Neural-network predictions for real and hypothetical materials (not calculations):

[ML-DFT (r2SCAN)] NaInCr2O8·2H2O (space group C2/m), neutral O monovacancy, O-rich limit: E_f = 2.81 eV
[ML-HSE06 + SOC] interface of AlxGa1−xSb (x = 0.9375) with InAs1−xPx (x = 0.4375), coherently strained to (001)-oriented GaSb (remark: this method failed a lab check): valence band offset (Al0.9375Ga0.0625Sb relative to InAs0.5625P0.4375) = 0.32 eV
[ML-DD-RSH-CAM] ordered InAs0.5P0.5 (space group R3m), As monovacancy (remark: further charges may be stable): (1+/0) charge transition level above the VBM = 0.76 eV
[ML-DFT (r2SCAN)] Ir3Co on amorphous HfO2 (remark: a learned potential made the glass; this method failed a lab check): effective work function (EWF) = 4.71 eV
[ML-r²SCAN+rVV10] RbMgInBr6 (space group P-31c): shear modulus = 7.4 GPa
[ML-r²SCAN+rVV10] Ge3As2Te6 (space group Cm): E_form = 0.00 eV atom⁻¹
[ML-DFT (PBEsol)] Sc4Co4Te (space group I4/mmm): shear modulus = 48.5 GPa
[ML-DFT (r2SCAN)] TiSb2 contact to 3C-SiC (110): γ_int = 2.22 J/m^2
[ML-hybrid DFT (HSE06)] HgSbAs (space group R3m): predicted E_g = 0.00 eV
[ML-hybrid DFT (HSE06)] Na2SbAsO6 (space group R3c): E_form = -1.50 eV atom⁻¹
[ML-r²SCANh] LiBTe2 (space group I4/mcm): optical dielectric constant = 7.42
[ML-r²SCAN+rVV10 with HSE06 band edges] C9H7NO4In (space group C2/c), F on O's site (remark: further charges may be stable): (0/1−) charge transition level above the VBM = 3.96 eV
[ML-DFT (r2SCAN)] Ba4Sr4Ni4O15 (space group P4/mmm): K_0 = 108 GPa
[ML-DFT (r2SCAN)] Ag3S2O7 (space group P-1), (010) surface: surface energy σ = 0.24 J/m^2
[ML-r²SCAN+rVV10] amorphous (HfO2)0.599(SiO2)0.332(La2O3)0.07 (remark: a learned potential made the glass): E_form = -3.50 eV atom⁻¹
[ML-r²SCAN+rVV10] NaAsF6 (space group R-3), (10-10) surface: surface energy σ = 0.23 J/m^2